Estimates for ideal, clean interfaces

Task: estimate the ML-estimated r²SCAN+rVV10 result for I-42d CuGaS2(101) on P21/m HfSe3(001).
Answer: work of separation 0.28 J/m²

Q: What does ML-estimated r²SCAN+rVV10 give for hexagonal Zr(101̄0) deposited on rhombohedral RbTbSe₂(101̄1) (remark: this method failed a lab check: work of separation)?
A: The work of separation is 1.39 J/m².

Task: estimate the ML-estimated r²SCAN+rVV10 result for Pnma SrNbO3(100) on P63/mcm Zr5Al3C(10-10).
Answer: work of separation 2.12 J/m²

Q: What does ML-estimated r²SCAN+rVV10 give for Sc(0001) deposited on KBr(110) (rock salt structure) (remark: this method failed a lab check: a work of adhesion's change between two substrates)?
A: The work of separation is 0.64 J/m².

Q: What does ML-estimated r²SCAN+rVV10 give for Mg(0001) deposited on AlF₃(112̄0) (rhombohedral trifluoride structure) (remark: this method failed a lab check: a work of adhesion's change between two substrates)?
A: The work of separation is 0.44 J/m².

Q: What does ML-estimated r²SCAN+rVV10 give for cubic TaN(100) deposited on tetragonal V₃S(110)?
A: The work of separation is 3.96 J/m².

Q: What does ML-estimated r²SCAN+rVV10 give for cubic YH₂(111) deposited on orthorhombic CaSc₂O₄(001) (remark: this method failed a lab check: work of separation)?
A: The work of separation is 1.16 J/m².

Task: estimate the ML-estimated r²SCAN+rVV10 result for trigonal Ta₂N(112̄1̄) deposited on cubic Cu₂O(110) (remark: this method failed a lab check: work of separation).
Answer: work of separation 3.01 J/m²